These calculated values have been blurred a little, so none is exact

The In–vacancy complex (In_Ga–v_Ga) in monoclinic gallia was studied in approximate hybrid DFT (HSE06) (remark: In_Ga–v_Ga(+1) can rearrange into a lower defect; In_Ga–v_Ga can rearrange into a lower defect; the host may rearrange around In_Ga–v_Ga(+1)), where its (0/+1) donor level above the valence band equals 1.29 eV.
The C–W complex (C_O–W_Hf) in monoclinic hafnium dioxide was studied in approximate hybrid DFT (HSE06) (remark: C_O–W_Hf can rearrange into a lower defect), where its (-2/-1) double acceptor level above the valence band equals 4.65 eV.
The C–Ga complex (C_Al–Ga_Al) in corundum (aluminium oxide) was studied in approximate hybrid DFT (HSE06) (remark: C_Al–Ga_Al(-1) has rearranged away from the named sites), where its (-1/+1) transition level above the valence band equals 4.77 eV.
Within approximate hybrid DFT (HSE06), a B-on-Si substitution in α-quartz silicon dioxide is found to have a (0/+1) donor level above the valence band of 0.23 eV.
Within approximate hybrid DFT (HSE06), the As–As complex (As_N–As_N) in gallium(III) nitride is found to have a (0/+1) donor level above the valence band of 1.33 eV.